These calculated values have been blurred a little, so none is exact

Si, substitutional Al dopant paired with a substitutional Pt dopant / approximate HSE06 hybrid DFT / (0/1+) CTL above the VBM: -0.07 eV
GaAs, Ga-on-As antisite paired with Si replacing As / approximate HSE06 hybrid DFT / (2-/1-) CTL above the VBM: 0.97 eV
wurtzite GaN [P63mc], Cd on Ga's site next to interstitial Ga / approximate HSE06 hybrid DFT / (0/2+) CTL above the VBM: 2.8 eV
HfSiO4 [I41/amd], La on Hf's site next to N on O's site / approximate HSE06 hybrid DFT (remark: La_Hf–N_O(+4) may not be converged; the host may rearrange around La_Hf–N_O(+3); the host may rearrange around La_Hf–N_O(+4)) / (3+/4+) CTL above the VBM: 0.7 eV
4H-SiC, Ge replacing Si paired with the Si vacancy / approximate HSE06 hybrid DFT (remark: Ge_Si–v_Si(0) can rearrange into a lower defect; Ge_Si–v_Si can rearrange into a lower defect) / (1-/0) CTL above the VBM: 1.46 eV
monoclinic HfO2 [P21/c], N replacing O paired with Ta replacing Hf / approximate HSE06 hybrid DFT (remark: the host may rearrange around N_O–Ta_Hf(+5)) / (3+/5+) CTL above the VBM: 0.77 eV
monoclinic HfZrO4 [Pc], Al replacing Hf paired with a H interstitial, modeled as an ordered alloy / approximate HSE06 hybrid DFT / (2-/0) CTL above the VBM: 4.35 eV
m-ZrO2, Ca replacing Zr paired with Nb replacing Zr / approximate HSE06 hybrid DFT (remark: the host may rearrange around Ca_Zr–Nb_Zr(+1)) / (1-/1+) CTL above the VBM: 0.99 eV
beta-Ga2O3, Li replacing Ga paired with S replacing O / approximate HSE06 hybrid DFT (remark: Li_Ga–S_O(+6) may not be converged; Li_Ga–S_O(+4) has rearranged away from the named sites) / (4+/6+) CTL above the VBM: 0.35 eV
alpha-Al2O3 [R-3c], Cl on O's site next to N on O's site / approximate HSE06 hybrid DFT / (0/1+) CTL above the VBM: 2.58 eV
C [Fd-3m], Be on C's site next to a vacancy of C / approximate HSE06 hybrid DFT (remark: Be_C–v_C(-3) may not be converged) / (3-/2-) CTL above the VBM: 4.95 eV
beta-Si3N4 [P63/m], Ge replacing Si paired with Mg replacing Si / approximate HSE06 hybrid DFT (remark: the host may rearrange around Ge_Si–Mg_Si(+1)) / (0/1+) CTL above the VBM: 0.21 eV